Please note that all values here are machine-learned estimates of the indicated method's results, not actual calculations or measurements. Some random noise has been added.

Applied to substitutional Se sitting between the Ta (bcc) film and the SiGe(110) surface (remark: an idealized interface), surrogate r2SCAN gives the segregation energy (energy change on moving the dopant from inside the semiconductor to its most stable interface site) as -2.4 eV.
The value we adopt for the surrogate HSE06 interstitial binding energy (relative to the existing neutral cluster and a distant neutral interstitial, positive if bound) of the complex formed when the Ni_i defect joins the dopant-decorated vacancy SV in germanium is 3.0 eV.
The surrogate r2SCAN+rVV10 data give the relaxed separation energy per unit area for Sn(100)/rock salt-type NbN(001) with a sheet density of 2.1e14 B atoms per cm² between film and substrate (remark: this method has passed no lab check, and failed one on pairs that react) as about 1.6 J/m².
The surrogate r2SCAN+rVV10 data give the relaxed work of adhesion for Bi(0001)/ZrSiO4(101) (zircon structure) with Zr at 10.9 atoms per nm² between film and substrate (remark: this method failed a lab check: a work of adhesion's change between two substrates) as 2.1 J/m².
[surrogate r2SCAN] The best-site segregation energy (interface minus semiconductor interior) for the Os (hcp)/Si(111) heterointerface hosting one As atom in place of a host Si atom (remark: an idealized interface) is about -0.3 eV.
If you need the binding energy (separated minus paired, all defects neutral) for the 1NN complex of the As_Ge substitutional defect with Ta substituting for Ge in germanium, surrogate HSE06 gives 1.0 eV.
